Predictions of a model fitted to DFT for possibly hypothetical materials

Calculations on Sn2Ge2S3O [Pmc2_1] with ML-r2SCAN and r2SCAN+rVV10 yield a refractive index of 3.09.